Formula	Symmetry	Functional	Estimated E_gap [eV]
RaCaZnF6 (radium calcium zinc fluoride)	Cm, no. 8	ML-HSE06	7.07